formula, symmetry, method, remark, result
CuInHfSe4, I-4, ML-DFT-HSE06, -, predicted electronic band gap 2.20 eV
amorphous SiO2 with an AuNi metal gate, -, ML-DFT-r2SCAN, a learned potential made the glass; this method failed a lab check, effective work function (EWF) 4.67 eV